Predictions of a model fitted to DFT (not simulated directly):

[ML-r2SCAN+rVV10] (110) Au8Ge surface (space group I4/mmm): surface energy = 1.05 J/m²
[ML-r²SCAN] AlSiCN (space group Pmn21), (100) surface: surface energy = 2.63 J/m²